# Learned estimates of DFT results for known or invented materials (not first-principles results)

With ML-r2SCAN meta-GGA, we obtain for BaSiAg2Br6F2 [P2_1/m, No. 11] a D_calc of 4.49 g/cc.
Calculations on Sm2ReO5 [P4/n, No. 85] with ML-r2SCAN meta-GGA yield a separation between the lowest conduction band and the next one of the same spin of 0.11 eV.
Calculations on RbNaThBr6 [P-31c, No. 163] with ML-r²SCAN+rVV10 yield a predicted E_g^dir (with SOC) of 4.50 eV.
Calculations on Y2AgSc3Ga4 [P-4m2, No. 115] with ML-r2SCAN meta-GGA (remark: probably metallic, and in good metals electrons carry most of the heat) yield a κ_min of 0.756 W m-1 K-1.